Machine-learning estimates, not calculations

Q: What does estimated r2SCAN+rVV10 give for trigonal TiTe2(0001) on top of orthorhombic AuSn4(010)?
A: The ideal work of separation is 0.4 J/m².

Task: estimate the estimated r2SCAN+rVV10 result for P4/mbm Nb3B2(100) on Immm LiC(101) (remark: this method failed a lab check: work of separation).
Answer: ideal work of separation 1.7 J/m²

Q: What does estimated r2SCAN+rVV10 give for orthorhombic BiNbO4(010) on top of cubic Na2Te(111)?
A: The ideal work of separation is 0.8 J/m².

Task: estimate the estimated r2SCAN+rVV10 result for the Zn(0001)/B-terminated Ta2B(001) interface (remark: this method has passed no lab check, and failed one on pairs that react).
Answer: ideal work of separation 2.3 J/m²

Task: estimate the estimated r2SCAN+rVV10 result for hexagonal YCo5(0001) on top of rhombohedral Bi2Te3(0001) (remark: this method failed a lab check: work of separation).
Answer: ideal work of separation 1.5 J/m²

Q: What does estimated r2SCAN+rVV10 give for cubic La(100) on top of tetragonal Y2BiO2(103)?
A: The ideal work of separation is 1.7 J/m².

Task: estimate the estimated r2SCAN+rVV10 result for I41/a BaWO4(001) on Pm-3m CsCl(110).
Answer: ideal work of separation 0.3 J/m²

Q: What does estimated r2SCAN+rVV10 give for SiC(100) [F-43m] on top of orthorhombic GaO2H(100)?
A: The ideal work of separation is 4.5 J/m².